Q: What does ML-HSE06 give for NaIO3 [C2]?
A: The high-frequency polarizability α∞ is 7.5 Å³ per formula unit.

Q: What does ML-r²SCAN and r²SCAN+rVV10 give for rhombohedral Ga2MgTe2S2 [#146]?
A: The high-frequency polarizability α∞ is 29.3 Å³ per formula unit.

Q: What does ML-HSE06 give for CrSiSe3 [R-3]?
A: The high-frequency polarizability α∞ is 18.0 Å³ per formula unit.

Q: What does ML-HSE06 give for monoclinic Ca2BaO3 [#12]?
A: The high-frequency polarizability α∞ is 10.8 Å³ per formula unit.

Task: estimate the ML-HSE06 result for CdRbSF [P4/nmm].
Answer: high-frequency polarizability α∞ 9.6 Å³ per formula unit

Task: estimate the ML-r²SCAN and r²SCAN+rVV10 result for orthorhombic MnBa2S3 [#63].
Answer: high-frequency polarizability α∞ 22.5 Å³ per formula unit

Task: estimate the ML-r²SCAN and HSE06 result for rhombohedral Cr3CsFe2Se8 [#166].
Answer: high-frequency polarizability α∞ 60.1 Å³ per formula unit

Task: estimate the ML-r²SCAN result for C30H18O6 [P-1].
Answer: high-frequency polarizability α∞ 11.9 Å³ per formula unit

Task: estimate the ML-r²SCAN result for trigonal RbGeClO6 [#149].
Answer: high-frequency polarizability α∞ 11.2 Å³ per formula unit

Q: What does ML-r²SCAN give for rhombohedral FeK6Si8 [#146]?
A: The high-frequency polarizability α∞ is 52.7 Å³ per formula unit.

Q: What does ML-r²SCAN and HSE06 give for monoclinic HgAg2SiTe4 [#7]?
A: The high-frequency polarizability α∞ is 44.3 Å³ per formula unit.

Task: estimate the ML-r²SCAN result for orthorhombic In2Ca2O5 [#46].
Answer: high-frequency polarizability α∞ 14.7 Å³ per formula unit

Q: What does ML-r²SCAN and r²SCAN+rVV10 give for NaNdSe2 [R-3m]?
A: The high-frequency polarizability α∞ is 15.4 Å³ per formula unit.

Task: estimate the ML-r²SCAN and r²SCAN+rVV10 result for cubic Ir2MgS4 [#227].
Answer: high-frequency polarizability α∞ 22.5 Å³ per formula unit

Task: estimate the ML-r²SCAN and r²SCAN+rVV10 result for monoclinic Al2SrBa2P4 [#12].
Answer: high-frequency polarizability α∞ 39.1 Å³ per formula unit

Task: estimate the ML-r²SCAN result for tetragonal BeZn3Se4 [#121].
Answer: high-frequency polarizability α∞ 25.7 Å³ per formula unit

Q: What does ML-r²SCAN give for CaHo2SnO6 [R3]?
A: The high-frequency polarizability α∞ is 15.9 Å³ per formula unit.

Q: What does ML-HSE06 give for monoclinic CsNH2TeO3 [#14]?
A: The high-frequency polarizability α∞ is 11.9 Å³ per formula unit.

Q: What does ML-HSE06 give for AgInTiTe4 [I-4]?
A: The high-frequency polarizability α∞ is 41.3 Å³ per formula unit.

Q: What does ML-r²SCAN give for Nd3In5O12 [Ia-3d]?
A: The high-frequency polarizability α∞ is 36.0 Å³ per formula unit.

Q: What does ML-HSE06 give for orthorhombic BaP2O2F8 [#63]?
A: The high-frequency polarizability α∞ is 11.1 Å³ per formula unit.

Task: estimate the ML-HSE06 result for K4BeAs2 [R-3m].
Answer: high-frequency polarizability α∞ 28.1 Å³ per formula unit

Q: What does ML-r²SCAN+U and HSE06 give for monoclinic MnSnAs2O8 [#11]?
A: The high-frequency polarizability α∞ is 16.1 Å³ per formula unit.

Q: What does ML-r²SCAN and r²SCAN+rVV10 give for monoclinic CaY2Te4 [#12]?
A: The high-frequency polarizability α∞ is 40.0 Å³ per formula unit.

Q: What does ML-HSE06 give for rhombohedral Ta3HfO6 [#148]?
A: The high-frequency polarizability α∞ is 20.9 Å³ per formula unit.

Task: estimate the ML-HSE06 result for triclinic IrSnIn7O8 [#1].
Answer: high-frequency polarizability α∞ 41.2 Å³ per formula unit

Q: What does ML-r²SCAN give for tetragonal InTa4Ac3O16 [#140]?
A: The high-frequency polarizability α∞ is 43.8 Å³ per formula unit.

Q: What does ML-r²SCAN give for orthorhombic AuRb2CsO2 [#62]?
A: The high-frequency polarizability α∞ is 16.5 Å³ per formula unit.

Q: What does ML-r²SCAN give for NdHo3Te6 [P21/m]?
A: The high-frequency polarizability α∞ is 57.9 Å³ per formula unit.

Q: What does ML-r²SCAN+U and HSE06 give for orthorhombic TlUP2O8 [#17]?
A: The high-frequency polarizability α∞ is 19.3 Å³ per formula unit.

Task: estimate the ML-HSE06 result for monoclinic AgYMgS3 [#12].
Answer: high-frequency polarizability α∞ 18.3 Å³ per formula unit

Q: What does ML-r²SCAN and r²SCAN+rVV10 give for orthorhombic AgGa6InSe3S8 [#36]?
A: The high-frequency polarizability α∞ is 57.7 Å³ per formula unit.